Machine-learning estimates.

We ran ML-DFT (r2SCAN) on triclinic CsNbCuWO6(01-1) in P-1 and found that its ionization energy is 3.1 eV.